Properties predicted by machine learning for known or invented materials:

Calculations on V3SiC (Cmcm, #63) with ML-DFT-r2SCAN yield a mean linear CTE at 300 K of 6.8 10⁻⁶/K.